At the ML-r2SCAN+rVV10 level, orthorhombic Pt₂Ge₃(100) on top of cubic TiCoSb(100) shows a shortest nearest-neighbor distance across the interface of 2.33 Å.